Approximate values from a learned model for known or invented materials (not calculations)

crystal, symmetry, functional, bulk modulus [GPa]
Pr3Ge2Cl, Immm, ML-r2SCAN, 59
RhHf2Zn3SnSiBi, C2221, ML-r2SCAN, 113
intermetallic Pt3Sn, P-6m2, ML-r2SCAN, 209
intermetallic V2RuPt8, C2/m, ML-r2SCAN, 261
BaNiGe3O8, Cmce, ML-r2SCAN+U, 127
CaAgZnAs2 (calcium silver zinc arsenide), P3m1, ML-r2SCAN, 63
Ti4SiN2, Cmcm, ML-r2SCAN, 209
SiAs2Se5, P-1, ML-r2SCAN+rVV10, 15
Ti6CuPd8Pt, Cmmm, ML-r2SCAN, 179
TlFe5S8, Cm, ML-r2SCAN, 26
intermetallic Co2SmGa4, Immm, ML-r2SCAN, 103
Mg3CaGa, Pmmn, ML-r2SCAN, 38
La6SiAgSn2, P63mc, ML-r2SCAN, 48
PdPt2P6 (palladium platinum phosphide), Pnnm, ML-r2SCAN+rVV10, 179
intermetallic NbZn3Ag4, Pbam, ML-r2SCAN, 116
NbTeSe4, C2/c, ML-r2SCAN+rVV10, 24
MoWO3 (molybdenum tungsten oxide), P-1, ML-r2SCAN+U, 195
Sr2AuCuO4, C2/m, ML-r2SCAN, 92
CaYSn2Te6 (calcium yttrium tin telluride), R3, ML-r2SCAN, 30
Ba2SrTe2 (barium strontium telluride), P4/mbm, ML-r2SCAN+rVV10, 30
AlFeCaSrO5, P212121, ML-r2SCAN, 130
intermetallic MgTi3Zn4, Pmmm, ML-r2SCAN, 100
NiCr4Al2Ti18Sc2, P-62m, ML-r2SCAN, 105
intermetallic Mg3Sc17Zn4Au14, Pbam, ML-r2SCAN, 97